Estimated by a model fitted to DFT

Within ML-predicted r2SCAN+rVV10, F-43m AlAs(110) on F-43m CdS(100) is found to have an interface separation energy of 1.2 J/m^2.